Machine-learning estimates for possibly hypothetical materials:

When Ba2Co3Ge4B2 (space group Pc, #7) is calculated with ML-r2SCAN meta-GGA, the elastic stiffness C33 is 142 GPa.
When Ti(CO3)2 (titanium(IV) carbonate) (space group P21/c, #14) is calculated with ML-r2SCAN meta-GGA, the elastic stiffness C33 is 51 GPa.
We ran ML-r2SCAN meta-GGA on Cr3FeSn18Ir16Ru3 (space group I-42m, #121) and found that its elastic stiffness C33 is 260 GPa.
We ran ML-r2SCAN meta-GGA on Mg2Pt3CuGa4 (space group P-421m, #113) and found that its elastic stiffness C33 is 163 GPa.
We ran ML-r2SCAN meta-GGA on Sr4Ca3Mg (space group P4/mmm) and found that its elastic stiffness C33 is 19 GPa.
We ran ML-r2SCAN meta-GGA on Zr4Cu6B15 (space group P21) and found that its elastic stiffness C33 is 416 GPa.
We ran ML-r2SCAN meta-GGA on La2Ni2Ag (space group Cmmm, #65) and found that its elastic stiffness C33 is 88 GPa.
When Sr8SnPbAu6 (space group P-3m1, #164) is calculated with ML-r2SCAN meta-GGA, the elastic stiffness C33 is 63 GPa.
We ran ML-r2SCAN meta-GGA on Cr2NiPd5Se4 (space group P4/mmm, #123) and found that its elastic stiffness C33 is 145 GPa.
When Ti3MoSiB7 (space group Cmcm, #63) is calculated with ML-r2SCAN meta-GGA, the elastic stiffness C33 is 507 GPa.
We ran ML-r2SCAN meta-GGA on Sr3CaAlPPd6 (space group R3m, #160) and found that its elastic stiffness C33 is 96 GPa.
When CsUO2(TeO3)Cl (space group P1, #1) is calculated with ML-r2SCAN meta-GGA, the elastic stiffness C33 is 29 GPa.
When Sc6NiAg2 (space group Amm2) is calculated with ML-r2SCAN meta-GGA, the elastic stiffness C33 is 107 GPa.
When HfTi6Nb7Te16 (space group R-3m, #166) is calculated with ML-r2SCAN+rVV10, the elastic stiffness C33 is 158 GPa.
We ran ML-r2SCAN+U on CuGeIrO6 (space group Pc, #7) and found that its elastic stiffness C33 is 357 GPa.
We ran ML-r2SCAN+rVV10 on SrZrSe3 (space group Pc) and found that its elastic stiffness C33 is 79 GPa.
We ran ML-r2SCAN meta-GGA on Mg2TaCr2Ni2O12 (space group P21212, #18) and found that its elastic stiffness C33 is 227 GPa.
When LaHAs2O6 (space group P21/c, #14) is calculated with ML-r2SCAN meta-GGA, the elastic stiffness C33 is 80 GPa.
We ran ML-r2SCAN meta-GGA on ordered Al1.2Ga0.8FeSe1.6S2.4 (space group P-1, #2) and found that its elastic stiffness C33 is 71 GPa.
We ran ML-r2SCAN meta-GGA on Sn2Pd9Sb (space group P4/mmm, #123) and found that its elastic stiffness C33 is 220 GPa.
When MgCoRuIr (space group Pmmm, #47) is calculated with ML-r2SCAN meta-GGA, the elastic stiffness C33 is 266 GPa.
We ran ML-r2SCAN meta-GGA on Ta21Se4S3 (space group Pmm2, #25) and found that its elastic stiffness C33 is 157 GPa.
We ran ML-r2SCAN meta-GGA on Ac2Ti3Mn3N9 (space group I4/mmm, #139) and found that its elastic stiffness C33 is 257 GPa.
We ran ML-r2SCAN meta-GGA on Zr3Cu2 (space group P42/mnm, #136) and found that its elastic stiffness C33 is 160 GPa.
When KInS2 (space group P63/mmc, #194) is calculated with ML-r2SCAN meta-GGA, the elastic stiffness C33 is 84 GPa.
We ran ML-r2SCAN meta-GGA on In2Al3N8 (space group C2/m, #12) and found that its elastic stiffness C33 is 321 GPa.
When C9H8ClNO2 (space group P-1, #2) is calculated with ML-r2SCAN+rVV10, the elastic stiffness C33 is 29 GPa.
When Cu4Al4Ga (space group I4/mmm, #139) is calculated with ML-r2SCAN meta-GGA, the elastic stiffness C33 is 171 GPa.
We ran ML-r2SCAN meta-GGA on Au2Sb2S5 (space group P-1, #2) and found that its elastic stiffness C33 is 33 GPa.
When MnPt4Al3 (space group I4/mmm, #139) is calculated with ML-r2SCAN meta-GGA, the elastic stiffness C33 is 248 GPa.
When Sc3RhGe2 (space group P4/mmm) is calculated with ML-r2SCAN meta-GGA, the elastic stiffness C33 is 141 GPa.
When SrPd4Ga6 (space group P-6m2, #187) is calculated with ML-r2SCAN meta-GGA, the elastic stiffness C33 is 152 GPa.